Machine-learning estimates, not calculations

Q: What does estimated r2SCAN+rVV10 give for the interface between Mo(110) and ThO₂(111) (remark: this method failed a lab check: a work of adhesion's change between two substrates)?
A: The work of separation is 1.48 J/m².

Q: What does estimated r2SCAN+rVV10 give for the cubic GaAs(100)/rocksaline MgMoN₂(101̄2) interface?
A: The work of separation is 1.44 J/m².

Task: estimate the estimated r2SCAN+rVV10 result for the cubic FeNi₃(111)/cubic LaNi₂(111) interface.
Answer: work of separation 3.21 J/m²

Q: What does estimated r2SCAN+rVV10 give for Pm-3m YbHg(110) on C2/m Ga4GeO8(20-1) (remark: this method failed a lab check: work of separation)?
A: The work of separation is 1.44 J/m².

Q: What does estimated r2SCAN+rVV10 give for the trigonal BaSb₂O₆(101̄1)/rhombohedral NaErS₂(101̄1) interface?
A: The work of separation is 0.9 J/m².

Task: estimate the estimated r2SCAN+rVV10 result for P63/mmc Ru(10-11) on Fddd SrN6(113) (remark: this method failed a lab check: work of separation).
Answer: work of separation 1.13 J/m²

Task: estimate the estimated r2SCAN+rVV10 result for the TaN(101̄0) (P6̄2m)/NaCl-type HoS(100) interface.
Answer: work of separation 2.47 J/m²

Task: estimate the estimated r2SCAN+rVV10 result for the tetragonal MnGa(001)/trigonal Li₂CeP₂(101̄1) interface (remark: this method failed a lab check: work of separation).
Answer: work of separation 1.99 J/m²